Estimated by a model fitted to DFT

{"compound": "hexagonal GaN", "system": "substitutional Ge on the Ga site paired with Hf substituting for Ga at nearest-neighbour distance", "method": "surrogate HSE06", "Fermi-level-dependent binding energy at the valence band's top [eV]": -0.44}
{"compound": "hafnon, HfSiO4", "system": "Sb at a site normally held by Si with Na occupying one Hf site as its nearest neighbour", "method": "estimated HSE06", "binding energy associated with Na_Hf(-3) + Sb_Si(+1) → Na_Hf–Sb_Si(-2) [eV]": 1.3}
{"compound": "α-Al2O3", "system": "substitutional Sn on the Al site as a nearest neighbour of the H interstitial", "method": "ML-HSE06", "pair binding energy for a Fermi level at the conduction band's bottom [eV]": 0.3}
{"compound": "monoclinic HfO2", "space_group": "P21/c", "system": "C on O's site next to Li on Hf's site", "method": "estimated HSE06", "pair binding energy for a Fermi level at mid-gap [eV]": 4.47}
{"compound": "h-BN", "space_group": "P63/mmc", "system": "Br_N-Re_B complex", "method": "ML-predicted HSE06", "binding energy (positive if they attract) (Br_N(0) + Re_B(-1) → Br_N–Re_B(-1)) [eV]": 2.73}
{"compound": "germanium", "system": "nearest-neighbor pair of interstitial C and the Ge vacancy", "method": "ML-estimated HSE06", "energy lowering upon pairing, v_Ge(-1) + C_i(0) → v_Ge–C_i(-1) [eV]": 2.57}
{"compound": "β-Ga2O3", "system": "Li_i defect in the first coordination shell of Se on the O sublattice", "method": "ML-predicted HSE06", "energy lowering upon pairing, Se_O(0) + Li_i(+1) → Se_O–Li_i(+1) [eV]": 0.07}
{"compound": "α-quartz SiO2", "space_group": "P3221", "system": "one As atom in place of a host Si atom in the first coordination shell of a single B atom replacing Si", "method": "ML-HSE06", "binding energy for E_F pinned at the valence band's top [eV]": 0.01}
{"compound": "2H-WSe2", "system": "complex of a Ti_W substitution and a vacant W site", "method": "estimated HSE06", "binding energy (positive if they attract) (Ti_W(0) + v_W(0) → Ti_W–v_W(0)) [eV]": 0.89}
{"compound": "rock-salt MgO", "system": "first-neighbour pair formed by one Nb atom in place of a host Mg atom and interstitial Li", "method": "surrogate HSE06", "energy released by the reaction Nb_Mg(+3) + Li_i(+1) → Nb_Mg–Li_i(+4) [eV]": -1.21}